Learned estimates of DFT results for possibly hypothetical materials (not calculations).

We ran ML-r²SCAN+rVV10 on C₉H₂₀Br₄ClB (I4̄) and found that its mean electron effective mass is 1.98 m_e.